Surrogate-model predictions

According to ML-predicted r2SCAN+rVV10, a tellurium (10-10)/Ba2ZnN2 (001) junction has an ideal work of separation (W_sep) of 0.65 J m-2.
At the ML-predicted r2SCAN+rVV10 level, a Ca2Pt3O8 (0001)/RbErO2 (0001) junction shows an ideal work of separation (W_sep) of 0.81 J m-2.
At the ML-predicted r2SCAN+rVV10 level, a CuAl (10-1)/calcium (100) junction shows an ideal work of separation (W_sep) of 2.22 J m-2.
According to ML-predicted r2SCAN+rVV10, a zirconium (10-11)/iron diselenide (001) junction (remark: this method failed a lab check: work of separation) has an ideal work of separation (W_sep) of 3.5 J m-2.
At the ML-predicted r2SCAN+rVV10 level, I4/mmm WSi2(001) on P63/mmc Co(10-11) shows an ideal work of separation (W_sep) of 4.5 J m-2.
According to ML-predicted r2SCAN+rVV10, a SrSn (010)/LiPd (10-11) junction has an ideal work of separation (W_sep) of 1.2 J m-2.
At the ML-predicted r2SCAN+rVV10 level, Ag(111) on ZrO2(100) (polar orthorhombic hafnia structure) (remark: this method failed a lab check: a work of adhesion's change between two substrates) shows a separation work of 0.73 J m-2.
According to ML-predicted r2SCAN+rVV10, a LaCd (110)/PtTe (0001) junction has an ideal work of separation (W_sep) of 1.66 J m-2.
At the ML-predicted r2SCAN+rVV10 level, a palladium (111)/V-terminated aluminium diboride-type vanadium diboride (0001) stack (remark: this method has passed no lab check, and failed one on pairs that react) shows a separation work of 5.27 J m-2.
According to ML-predicted r2SCAN+rVV10, Fm-3m LiBr(110) on Pbam Pb3O4(100) has an ideal work of separation (W_sep) of 0.57 J m-2.
According to ML-predicted r2SCAN+rVV10, I41md TaAs(101) on I4/mcm Zr2Ni(101) has an ideal work of separation (W_sep) of 3.31 J m-2.
According to ML-predicted r2SCAN+rVV10, a cobalt distannide (100)/SrZnF4 (101) junction (remark: this method failed a lab check: work of separation) has an ideal work of separation (W_sep) of 0.65 J m-2.